# Neural-network predictions for possibly hypothetical materials

[ML-r²SCAN+rVV10 with HSE06 band edges] TiN(001) on LiGaO2(100) (β-NaFeO2 structure): electron barrier = 1.07 eV
[ML-r2SCAN] Li3Au (Pm-3m), (211)-oriented surface: surface energy = 0.64 J/m2
[ML-HSE06] Sr2Zn3Si (Fmmm): estimated band gap = 0.00 eV
[ML-r2SCAN] Ni2PdAl3 (P4/mmm): estimated band gap = 0.00 eV
[ML-r²SCAN+rVV10] cubic ZrO2(110) grown on CuGaSe2(110) (remark: this method failed a lab check): work of separation = 1.15 J/m²
[ML-r²SCAN+rVV10 with HSE06 band edges] cubic ZnS(110) grown on CaO(100): valence offset (film less substrate) = 0.37 eV
[ML-PBEsol] ZrW2 (Fd-3m), (111) surface: surface energy = 3.33 J/m2
[ML-r²SCAN+rVV10, averaged at 300 K] BaReO4Cl (Pmn2_1): mean hole mass = 5.4 mₑ
[ML-r2SCAN] a-In21.4Hf8.4W5.3O64.9 (remark: a learned potential made the glass): static dielectric constant = 17.4
[ML-r2SCAN] WSb (P6_3/mmc), (10-14)-oriented surface: work function = 4.48 eV
[ML-r2SCAN] PaUSn (P-3m1): bulk modulus = 84 GPa
[ML-r2SCAN] ZrRh3–Si(100) interface: interface energy = -1.09 J/m²
[ML-r²SCAN+rVV10] AlIn2GaIr2S10 (I4/mmm): formation energy = -0.66 eV/atom
[ML-r²SCAN+rVV10] KInSe2 (I4/mcm) (remark: without LO-TO splitting): highest zone-center phonon = 234 cm-1
[ML-PBE0] Cs2HfAlWAuO9 (P2_1/m): static dielectric constant = 9.9
[ML-r²SCAN+rVV10 with HSE06 band edges] HfSi(001) on an AlN(10-10) substrate (remark: this method failed a lab check): electron barrier = 2.54 eV